Estimates, from a fitted model

# ML-estimated band-gap energy [eV]
Lu0.45Yb0.55VO4, 3.6
Mg0.26Mn0.74SiN2 [Pna21], 3.7
NaTaS2, 1.3
In3P2As, 1.1
Mg4Sb3, 0.73
LiSrAsS4, 2.8
KNb3(SI6)2, 1.3
Cd(NdSe2)2, 1.8
ordered Mg0.5Zn0.5F2 [Cmc21, no. 36], 9.0
SbMnI, 1.4
Ca2SmNbO6, 3.9
CuGd3GeO7, 3.4
LaOLuS2, 2.8
Zn0.3Cd0.7S, 2.7
Sn0.5Ca0.5Se, 1.1
Ba2AlSmTe5 [Cmc21, no. 36], 1.4
Sr0.92Ca0.08Fe2P2O8, 2.7
AlCuI2 [P3m1, no. 156], 2.7
Pb0.9Pd0.1Br2, 2.5
Pr0.05Sm0.95N [Fm-3m], 1.3
Cs3Al2AsSe11 [Cc, no. 9], 1.8
Rb2As2PdSe6, 1.4
LiZnPSe3S, 2.6
Ba(AsSe2)2, 1.6
Al0.46Ga0.54PbO2, 2.0
CsCr3NiAg2S9, 0.69
Tb2GeN2O2, 3.3
Zn0.93Bi0.07O, 3.0
InGaCd0.03Mg0.97Se4, 2.6
As2CuGa3Se2, 1.2
NiTl4S12, 1.5
NaNi0.06Al0.94O2, 4.9